Surrogate-model predictions

4H-SiC (P6₃mc), pair made of a substitutional fluorine impurity at the carbon site and interstitial sodium (F_C–Naᵢ)
functional: estimated hybrid DFT (HSE06)
binding energy of the complex (> 0 is attractive) for F_C⁺ + Naᵢ⁺ → (F_C-Naᵢ)²⁺: 0.33 eV

monoclinic HfO₂ (P2₁/c), pair made of a substitutional aluminum impurity at the hafnium site and a substitutional sodium impurity at the hafnium site (AlHf–NaHf)
functional: ML-estimated hybrid DFT (HSE06)
binding energy of the complex (> 0 is attractive) for Al_Hf⁻ + Na_Hf⁻ → (Al_Hf-Na_Hf)²⁻: 1.06 eV

corundum (Al₂O₃), pair made of a substitutional lithium impurity at the aluminum site and a vacancy on the aluminum sublattice (LiAl–VAl)
functional: ML-hybrid DFT (HSE06)
binding energy of the complex (> 0 is attractive) for neutral defects: 1.45 eV